Hf2Mn3Ga (P-3) was studied in ML-DFT (r2SCAN), where its DOS at the Fermi level (SOC included) equals 0.7 per eV per atom.
Within ML-DFT (r2SCAN), Cu4Se4Ti (I-42m) is found to have a maximum energy harvesting figure of merit of 0.2 GPa.
Within ML-r2SCAN with HSE06 band edges, a Nb substitutional on Zr in ordered BaZr0.5Ti0.5O3 (Fm-3m) (in the growth that favours it most) (remark: further charges may be stable) is found to have a formation energy E_f of the defect with charge +1 for a Fermi level at the top of the valence band of -2.9 eV.
Ca4Ga3Cu9Te3Ir3 (P1) was studied in ML-DFT (r2SCAN), where its spectral reflectance R(λ) at 650 nm equals 50 %.